# Learned estimates of DFT results

ruthenium(10-11)/single-layer tin diselenide contact by ML-r²SCAN+rVV10 -> rigid work of separation 6.02 J/m^2
amorphous Sn–As–S (10 at.% Sn, 46 at.% As and 44 at.% S) by ML-r²SCAN+rVV10 (remark: a learned potential made the glass) -> formation energy per atom -0.07 eV per atom
Li3NiCoMnO6 (space group C2, monoclinic) by ML-r²SCAN+U -> estimated band gap 2.04 eV
Au2SiAl2 (space group I4/mmm, tetragonal) by ML-r²SCAN -> incompressibility 115 GPa
BaZr25Zn2Br49Cl (space group C2/m, monoclinic), (11-2) surface plane by ML-RPBE -> RPBE ΔE_ads(*H) -0.39 eV
SrYAl4 (space group F-43m, cubic) by ML-r²SCAN -> shear modulus of elasticity 51 GPa
NiBeAs (space group F-43m, cubic) by ML-r²SCAN -> plasma frequency ωp 6.90 eV
AgZn5Al6 (space group Cmmm, orthorhombic), Zn_i migration, path: the easiest by ML-r²SCAN on a learned potential's paths -> migration energy ΔEm 0.17 eV
ZnSn(BO3)2 (space group R-3), B vacancy by ML-r²SCAN with HSE06 band edges (remark: further charges may be stable) -> E(+1/0) - E_VBM 2.38 eV
PbHf0.25Sn0.75O3/NaSbO3 on PbZrO3(001) by an ML model of a dielectric-dependent hybrid + SOC (remark: this method failed a lab check) -> electron barrier from the first layer into the second layer -2.17 eV
In2TeSe5 (space group P1, triclinic) by ML-r²SCAN+rVV10 -> estimated band gap 1.32 eV
amorphous In–Ge–Se (7 at.% In, 12 at.% Ge and 81 at.% Se) by ML-r²SCAN+rVV10 (remark: a learned potential made the glass) -> dens. 4.44 g cm⁻³